{"compound": "monolayer phosphorene on Ru(10-10)", "method": "ML-r2SCAN+rVV10", "work of separation without relaxation [J/m²]": 5.2}
{"compound": "HfSiO₄/Ru₃W interface, with 4.5 interfacial O atoms per nm²", "method": "ML-r²SCAN", "remark": "a learned potential made the glass; this method failed a lab check", "metal gate effective work function [eV]": 5.0}
{"compound": "a-Ge-Se-Si-Te (33 at.% Se, 19 at.% Si and 5 at.% Te, balance Ge)", "method": "ML-r2SCAN+rVV10", "remark": "a learned potential made the glass", "Young's modulus (Y) [GPa]": 44}
{"compound": "amorphous SiO₂/HfO₂ interface modified by an oxide layer of 75 at.% Ra and 25 at.% Hg on a cation basis", "method": "ML-r²SCAN", "remark": "a learned potential made the glass; this method failed a lab check; the HfO2 is largely crystalline", "Vth change [V]": -1.26}